Within ML-r2SCAN+rVV10, non-crystalline GeO₂-WO₃-ZnO (molar ratio 53:25:22) (remark: a learned potential made the glass) is found to have a Young's modulus of 47 GPa.
Within ML-r2SCAN with HSE06 band edges, a ZrGa contact to InAlP₂(001) (remark: this method failed a lab check) is found to have an n-type Schottky barrier of 1.0 eV.
Within an ML model of a dielectric-dependent hybrid + SOC, the β-Al₀.₂₅In₀.₂₅Ga₁.₅O₃–β-AlInₓGa₁₋ₓO₃ (x = 0.25) heterointerface on a (001) β-Al₀.₅Ga₁.₅O₃ substrate (remark: this method failed a lab check) is found to have a conduction band step from β-Al₀.₂₅In₀.₂₅Ga₁.₅O₃ to β-AlIn₀.₂₅Ga₀.₇₅O₃ of 0.5 eV.
Within ML-r²SCAN, a neutral vacant Ca site (Va_Ca) in calcium platinum phosphide CaPt₄P₆ (R-3) (calcium-rich environment) is found to have an E_f of 4.1 eV.
1L-WS₂ covered by a-Ca₀.₆Sr₀.₄O was studied in ML-r2SCAN with hybrid band edges (remark: a learned potential made the glass; this method failed a lab check), where its conduction band step from WS₂ to Ca₀.₆Sr₀.₄O₁ equals 2.8 eV.
Within ML-r2SCAN with HSE06's shift, amorphous Ti68Al32 oxide (remark: a learned potential made the glass; this method failed a lab check) is found to have an estimated band gap energy by the Tauc method of 4.1 eV.
Within ML-r²SCAN, Y2WN4 (Fddd) is found to have a shear modulus μ of 60 GPa.
Within ML-r²SCAN, Y₅Ga₂Bi intermetallic (I4/mcm) is found to have an intraband plasma frequency of 1.8 eV.
4H-SiC covered by a-ErYO₃ was studied in ML-r2SCAN with hybrid band edges (remark: a learned potential made the glass; this method failed a lab check; 4f levels left out), where its conduction band step from 4H-SiC to ErYO₃ equals -0.1 eV.
In2Fe3Co2Cu3Ag3Sn11 (Cmmm) was studied in ML-r²SCAN, where its K_0 equals 84 GPa.
The (010) surface of calcium gallium titanium nitride CaGaTiN₃ (Cc) was studied in ML-r²SCAN, where its VBM depth below vacuum equals 4.2 eV.
The (01-11) surface of Y3PtZn2 (P-3m1) was studied in ML-r²SCAN, where its γ_surf equals 1.2 J/m².
the cesium lithium lead bromide Cs₂LiPbBr₅ (Imm2) was studied in ML-r2SCAN+rVV10, where its hole mass equals 0.6 mₑ.
The (010) surface of yttrium magnesium gold oxide YMgAuO₃ (P2₁/c) was studied in ML-r2SCAN+rVV10, where its γ_surf equals 1.1 J/m².
Within ML-HSE, Sr₂Pb intermetallic (P6₃/mmc) is found to have an E_form of -0.6 eV per atom.
Within ML-r²SCAN, the (211) surface of Bi2MgO5 (Pbca) is found to have a VBM depth below vacuum of 6.0 eV.